Learned estimates of DFT results for real and hypothetical materials (not first-principles results).

TlV8Se14S2 (space group P2/m) by ML-HSE06 -> estimated band gap 0.0 eV
Ba-Mg compound BaMg12 (space group I4/mmm) by ML-PBEsol -> B_0 34 GPa
melt-quenched amorphous As₅₆Se₃₀In₁₄ by ML-r²SCAN with HSE06's shift (remark: a learned potential made the glass; this method failed a lab check) -> estimated optical band gap (Tauc) 1.0 eV
YScSi4CN6 (space group P6_3mc) by ML-r²SCAN -> hole mass 1.5 m_e
Bi2OS2 (001)/BaO2 (001) by ML-r²SCAN+rVV10 with HSE06 band edges -> valence band offset (Bi2OS2 relative to BaO2) 0.5 eV
HfNiHg2Pd5S3 (space group Cmcm), (310) surface by an ML model of the study of adsorption in HSE06 (starting from r²SCAN+rVV10's structures) -> E_ad of S using HSE06 -1.0 eV
potassium indium germanide K2InGe (space group P-1) by ML-r²SCAN -> shear modulus 8 GPa
Ta4N5 (space group I4/m) by ML-r²SCAN, quasi-harmonic to first order -> α_V/3 at 300 K (r2SCAN) 6 ppm/°C
Ta-Fe-Os-Al compound TaFeOsAl (space group F-43m), (111) slab by ML-r²SCAN -> E_surf 3.5 J/m2
LuMg (100)/cubic SrZrO3 (100) interface by ML-r²SCAN+rVV10 (remark: this method failed a lab check) -> interface separation energy 2.1 J/m2
PbSn0.75Ti0.25O3/AgTa0.25Nb0.75O3 heterostructure on SrZr0.25Sn0.75O3(001) by an ML model of a dielectric-dependent hybrid with spin–orbit coupling (remark: this method failed a lab check) -> valence band offset (PbSn0.75Ti0.25O3 relative to AgTa0.25Nb0.75O3) -0.1 eV
Co-Zn compound Co3Zn7 (space group C2/m) by ML-r²SCAN -> formation energy per atom 0.0 eV atom⁻¹
amorphous In83Sn12Bi5 oxide by ML-r²SCAN+rVV10 (remark: a learned potential made the glass) -> ΔE_form -1.8 eV atom⁻¹
cubic Rb2KCrF6 by ML-r²SCAN+U+rVV10 -> electron effective mass m* 5 m_e
fischesserite (Ag3AuSe2), (100) slab, from the bulk band edges by ML-r²SCAN -> ionization potential 5.3 eV
Si (111)/ZrCo2 interface by ML-r²SCAN -> interfacial energy -0.2 J/m2
LiTeF5 (space group Cc), (111) slab, from the bulk band edges by ML-r²SCAN -> ionization potential 8.5 eV
Ho2SeSBr2 (space group P21/c) by ML-r²SCAN+rVV10, without spin-orbit coupling, averaged at 300 K, over all directions -> average hole effective mass 1.0 m_e
stack with a mixed oxide of barium (50%) and indium (50%) between amorphous SiO2 and amorphous HfO2 by ML-r²SCAN (remark: a learned potential made the glass; this method failed a lab check; the HfO2 is largely crystalline) -> ΔVt -0.91 V
CsRb7Ag8TeSe7 (space group P21/c) by ML-r²SCAN+rVV10 -> estimated band gap 1.4 eV
Ta0.34Si0.29Y0.29Ti0.08O2.025 glass by ML-HSE06 (remark: a learned potential made the glass) -> estimated energy gap including band tails 4.8 eV
Co2In2Si3 (space group R-3m) by ML-r²SCAN -> plasma energy 4.2 eV
YHf2ZrSc2C4 (space group R-3m) by ML-r²SCAN -> ρ(300 K) 33 uOhm cm
Mo0.24Ge0.33N0.3O0.13 glass (2.905 g/cm3) by ML-r²SCAN+rVV10 (remark: a learned potential made the glass) -> ΔE_form -0.4 eV atom⁻¹
yttrium(III) selenide (space group R-3m), yttrium vacancy hopping, ion charge: 3, path: the easiest by ML-HSE06 on a learned potential's paths -> migration barrier 1.3 eV
potassium copper chloride KCuCl2 (space group R-3m) by ML-r²SCAN+rVV10 -> estimated band gap 3.4 eV
LaPdAuSn2 (space group P-31m) by ML-r²SCAN -> formation energy per atom -0.7 eV atom⁻¹
amorphous La0.9B0.1O1.5–InP interface by ML-r²SCAN with hybrid band edges (remark: a learned potential made the glass; this method failed a lab check) -> conduction band offset (barrier for electrons) 2.6 eV
NaTaO3/SrHf0.75Sn0.25O3 heterostructure on K0.5Ag0.5NbO3(001) by an ML model of a dielectric-dependent hybrid with spin–orbit coupling (remark: this method failed a lab check) -> valence band offset (NaTaO3 relative to SrHf0.75Sn0.25O3) 0.4 eV
Ga0.44In0.21Te0.35 glass by ML-r²SCAN+rVV10 (remark: a learned potential made the glass) -> Young's modulus E 42 GPa
Hf0.44Mg0.44Ti0.12O1.56 glass by ML-r²SCAN with HSE06's shift (remark: a learned potential made the glass; this method failed a lab check) -> estimated optical band gap (Tauc) 4.5 eV
Sr-Cu-Sn compound Sr2Cu3Sn5 (space group Cmc2_1) by ML-r²SCAN -> shear modulus 30 GPa